Neural-network predictions (not simulated directly):

ML-RPBE gives the (31-1) face of La2Zr2N3 (space group C2/m, no. 12) an adsorption energy of H by RPBE of -0.81 eV.
ML-DFT-r2SCAN gives the (301) face of Hf4PdGa (space group I422, no. 97) an adsorption energy of O by r2SCAN of -3.62 eV.
ML-DFT-r2SCAN gives the (10-1) surface of K2LiNpS4 (space group P21) an adsorption energy of O by r2SCAN of 1.32 eV.
an ML model of the study of adsorption in HSE06+D4 (starting from r2SCAN's structures) predicts that the (10-14) surface of Hf2CO (space group R-3m) has an adsorption energy of N by HSE06+D4 of -1.20 eV.
ML-DFT-r2SCAN predicts that the (001) face of Hf2GaSb3 (space group P-4m2, no. 115) has an adsorption energy of CH3 by r2SCAN of 0.46 eV.
ML-RPBE gives the (001) face of TaNb4N4 (space group I4/m, no. 87) an adsorption energy of CO by RPBE of -1.94 eV.
ML-DFT-r2SCAN predicts that the (011) face of ZnSiPdPt (space group P21/m, no. 11) has an adsorption energy of O by r2SCAN of -0.34 eV.
an ML model of the study of adsorption in HSE06+D4 (starting from r2SCAN's structures) predicts that the (12-32) face of Sr6Zr7Tc(NbO3)14 (space group R-3, no. 148) has an adsorption energy of H2O by HSE06+D4 of -1.27 eV.
ML-DFT-r2SCAN predicts that the (001) face of YCu3Ge2 (space group Pnma, no. 62) has an adsorption energy of Cl by r2SCAN of -2.16 eV.
ML-RPBE gives the (10-12) face of VZrB4 (space group P6/mmm, no. 191) an adsorption energy of N by RPBE of -1.11 eV.
ML-RPBE gives the (201) surface of Zr2Co5 (space group C2/m) an adsorption energy of N by RPBE of -1.53 eV.
ML-DFT-r2SCAN predicts that the (110) face of Al12B (space group Im-3, no. 204) has an adsorption energy of S by r2SCAN of -2.00 eV.
an ML model of the study of adsorption in HSE06+D4 (starting from r2SCAN's structures) predicts that the (001) surface of HfO2 (space group Pnma) has an adsorption energy of OH by HSE06+D4 of 1.65 eV.
ML-DFT-r2SCAN predicts that the (001) face of In24GeS22Te (space group P-4m2, no. 115) has an adsorption energy of H by r2SCAN of 0.32 eV.
ML-DFT-r2SCAN gives the (10-10) face of Ti5ZrC6 (space group P-3m1, no. 164) an adsorption energy of H by r2SCAN of -1.09 eV.
ML-RPBE gives the (21-30) face of UPt3 (space group P63/mmc, no. 194) an adsorption energy of OH by RPBE of -0.83 eV.
ML-DFT-r2SCAN predicts that the (101) face of Zr3SnO8 (space group Immm, no. 71) has an adsorption energy of Cl by r2SCAN of 0.38 eV.
an ML model of the study of adsorption in HSE06 (starting from r2SCAN+rVV10's structures) predicts that the (11-23) surface of CaCuTi(PO4)3 (space group R3c) has an adsorption energy of CO by HSE06 of -1.02 eV.
ML-RPBE predicts that the (0001) face of CdZnSn2GeTe5 (space group R3m, no. 160) has an adsorption energy of C by RPBE of 4.79 eV.
an ML model of the study of adsorption in HSE06+D4 (starting from r2SCAN's structures) gives the (10-10) face of SrMg3O4 (space group P-62c, no. 190) an adsorption energy of F by HSE06+D4 of -0.54 eV.
ML-DFT-r2SCAN gives the (10-10) face of La3IrCu5 (space group P-6m2, no. 187) an adsorption energy of NH3 by r2SCAN of -0.80 eV.
an ML model of the study of adsorption in HSE06+D4 (starting from r2SCAN's structures) gives the (110) face of Fe4Co3Si (space group Pmm2, no. 25) an adsorption energy of CO by HSE06+D4 of -1.99 eV.
ML-RPBE predicts that the (10-11) face of ZrZnAl (space group P-6m2, no. 187) has an adsorption energy of S by RPBE of -2.44 eV.
ML-DFT-r2SCAN predicts that the (110) face of FeTi2Sn (space group Fm-3m, no. 225) has an adsorption energy of H by r2SCAN of -1.11 eV.
ML-BEEF-vdW, on RPBE's structures predicts that the (102) surface of CaCoSi (space group P4/nmm) has an adsorption energy of H by BEEF-vdW of -0.53 eV.
ML-RPBE gives the (103) surface of CdGe4O4 (space group I4/mcm) an adsorption energy of H by RPBE of 0.12 eV.
an ML model of the study of adsorption in HSE06+D4 (starting from r2SCAN's structures) gives the (010) face of HoGeSi (space group Cmcm, no. 63) an adsorption energy of S by HSE06+D4 of -2.01 eV.
ML-RPBE predicts that the (110) surface of CaYIrPd (space group F-43m) has an adsorption energy of O by RPBE of -1.30 eV.
an ML model of the study of adsorption in HSE06+D4 (starting from r2SCAN's structures) predicts that the (001) face of Cu9Hg4Cd3Ge4Te20 (space group I-4, no. 82) has an adsorption energy of H by HSE06+D4 of 0.48 eV.
an ML model of the study of adsorption in HSE06+D4 (starting from r2SCAN's structures) gives the (10-1) face of Sr2HgGa (space group P21/m, no. 11) an adsorption energy of H by HSE06+D4 of -0.47 eV.
ML-RPBE predicts that the (100) face of yttrium(III) phosphide (space group Fm-3m, no. 225) has an adsorption energy of N by RPBE of 0.97 eV.
an ML model of the study of adsorption in HSE06+D4 (starting from r2SCAN's structures) gives the (001) face of TmNi2Ge2 (space group I4/mmm, no. 139) an adsorption energy of Cl by HSE06+D4 of -2.59 eV.